Surrogate-model predictions

* Si-I, complex of Se at a Si site and a Mn atom at an interstitial site: estimated HSE06 (remark: shallow levels aren't counted) thermodynamic charge transition level (+2/+1) from the valence band 0.18 eV